Surrogate-model predictions

Calculations on the rock salt-structured TiC(110)–Pd(001) interface with estimated r2SCAN+rVV10 (remark: this method has passed no lab check, and failed one on pairs that react) yield a work of separation of 4.34 J/m2.

With estimated r2SCAN+rVV10, we obtain for the cubic HoTe(100)/bcc K(100) interface a work of separation of 0.41 J/m2.

Calculations on the tetragonal Nb5Se4(110)/orthorhombic Sr2PdO3(001) interface with estimated r2SCAN+rVV10 (remark: this method failed a lab check: work of separation) yield a work of separation of 0.65 J/m2.

With estimated r2SCAN+rVV10, we obtain for Fm-3m ZrB12(110) on Fm-3m Au(110) a work of separation of 3.15 J/m2.

Calculations on the B20 PdGa(110)/tetragonal AlInP2(100) [zincblende (110)] interface with estimated r2SCAN+rVV10 (remark: this method failed a lab check: work of separation) yield a work of separation of 1.6 J/m2.

With estimated r2SCAN+rVV10, we obtain for the chalcopyrite CaGeN2(001)/monoclinic Bi2O3(10-1) interface a work of separation of 1.08 J/m2.

With estimated r2SCAN+rVV10, we obtain for Fm-3m LiI(100) on P42/mnm ZnSb2O6(100) a work of separation of 0.58 J/m2.

Calculations on the FeB-type ZrGe(110)/fluorite-type NiSi2(111) interface with estimated r2SCAN+rVV10 yield a work of separation of 2.06 J/m2.

With estimated r2SCAN+rVV10, we obtain for the cubic TaIr3(100)/orthorhombic IrGe(011) interface a work of separation of 4.09 J/m2.

Calculations on the hexagonal Nb3Se4(11-20)/tetragonal HfO2(001) interface with estimated r2SCAN+rVV10 (remark: this method failed a lab check: work of separation) yield a work of separation of 0.87 J/m2.

Calculations on the cubic Rb2Te(111)/monoclinic SrBi2O4(100) interface with estimated r2SCAN+rVV10 yield a work of separation of 0.19 J/m2.

Calculations on the fcc Pt(100)/orthorhombic FeSe2(001) interface with estimated r2SCAN+rVV10 (remark: this method failed a lab check: work of separation) yield a work of separation of 2.71 J/m2.

With estimated r2SCAN+rVV10, we obtain for the bcc W(111)/cubic TiW(100) [bcc (100)] interface a work of separation of 5.19 J/m2.

With estimated r2SCAN+rVV10, we obtain for the monoclinic TaSe3(001)/rhombohedral ZnSnF6(01-12) interface (remark: this method failed a lab check: work of separation) a work of separation of 0.23 J/m2.

With estimated r2SCAN+rVV10, we obtain for the tetragonal LaOCl(001)/orthorhombic PbZrO3(001) interface a work of separation of 0.76 J/m2.

Calculations on the C15 YPt2(111)/monoclinic Ta2Te3(20-1) interface with estimated r2SCAN+rVV10 yield a work of separation of 1.34 J/m2.